Estimates, from a fitted model

Table. ML-estimated formation enthalpy [eV/atom].
KFeBr4 = -1.2
Ba3 O6 Sm2 = -3.3
Mg1 Si1 = -0.10
Cl2 Sb1 = -0.79
Ag2TeO4 = -0.75
Tb3NbO7 = -3.6
O12 Pr1 Te6 (I4/m, tetragonal) = -1.5
Sb1 Te1 = -0.12
Ce1 O6 Se2 = -1.9
Al4 Dy2 O9 = -3.6
AlGa3Sb4 = -0.24
Br5 Nd1 Te1 = -1.3
Fe1 La2 S7 Yb2 = -2.0
Mg3Ti3Re2O16 = -2.7
Ni3Te4 = -0.25
Ti0.63Nb0.37N = -1.6